Learned estimates of DFT results for real and hypothetical materials (not simulated directly):

Formula & Symmetry & Theory & Hole DOS effective mass [m0] \\
\hline
ZnSO4·4H2O & P21/c & ML-r2SCAN+rVV10 & 10 \\
Ga12H12F4O8Zn & P-1 & ML-r2SCAN+rVV10 & 6 \\
Nb3ScRb4Se8 & R-3m, rhombohedral & ML-r2SCAN+rVV10 & 2.9 \\
Nb2Ra6O11 & P1, triclinic & ML-r2SCAN & 9 \\
6H-WCr2Ba3O9 & P63/mmc, hexagonal & ML-r2SCAN+U & 10 \\
HfAg2O5 & C2/c, monoclinic & ML-r2SCAN & 5 \\
PdSrF4 & P21/c, monoclinic & ML-r2SCAN+U & 10 \\
C8H16Br4Se2Te & P21/c, monoclinic & ML-r2SCAN+rVV10 & 5 \\
Ra2PdS3 & P-4m2 & ML-r2SCAN & 5 \\
SnZrGeO6 & P2/c, monoclinic & ML-r2SCAN & 5 \\
Fe3Ga3Nb3Sr6O22 & P1, triclinic & ML-r2SCAN+U & 8 \\
BiRaO2Br & P-1, triclinic & ML-r2SCAN+rVV10 & 8 \\
SnCa5S6 & C2/m, monoclinic & ML-r2SCAN & 3.7 \\
ZnTiSbP3O12 & R3c, rhombohedral & ML-r2SCAN & 8 \\
RbCsSeO3 & C2/m, monoclinic & ML-r2SCAN & 9 \\
VLi2F6 & R-3, rhombohedral & ML-r2SCAN+rVV10 & 17 \\
Re2Cs3O4 & Cmcm, orthorhombic & ML-r2SCAN & 7 \\
LaInBr6 & C2, monoclinic & ML-r2SCAN+rVV10 & 5 \\
Zn3CaCs4F12 & Im-3m, cubic & ML-r2SCAN & 7 \\
Ta2NiCa2O8 & C2/c, monoclinic & ML-r2SCAN+U & 5 \\
GaZnKF6 & P312, trigonal & ML-r2SCAN & 29 \\
CH5BN2S & Pnma, orthorhombic & ML-r2SCAN+rVV10 & 6 \\
Sn14H12ClNbO2Se & P-1 & ML-r2SCAN+rVV10 & 2.6 \\
BiZnMg2Sb & Cmc21, orthorhombic & ML-r2SCAN+rVV10 & 0.6 \\